Formula; Symmetry; System; Method; Result
Ca2Fe2O5; Ima2; at 300 K; ML-r2SCAN+U; isotopically pure lattice thermal conductivity 3.04 W/(m K)
Li2Sr4SbAsO2; #123; carriers: both; ML-HSE06 with spin-orbit coupling where it matters, averaged at 300 K, over all directions; mean hole mass in HSE06 0.267 mₑ